Surrogate-model predictions:

Task: estimate the ML-DFT (r2SCAN) result for YSc3Zn4 in P4/mmm, no. 123.
Answer: minimum plasma frequency 3.69 eV

Task: estimate the ML-r2SCAN+rVV10 shifted to the HSE06 gap result for gallium(III) telluride (Ga2Te3) in Pnma, no. 62.
Answer: direct absorption onset at α = 1 μm⁻¹ 1.57 eV

Q: What does ML-DFT (r2SCAN) give for PdCu5Au2 in I4/mmm, no. 139?
A: The product of resistivity and electron mean free path along the least favourable axis is 11.2 ×10⁻¹⁶ Ω m².

Task: estimate the ML-r2SCAN shifted to the HSE06 gap result for K2BaThO4 in Fdd2.
Answer: predicted excess of the optical onset over the energy gap 0.459 eV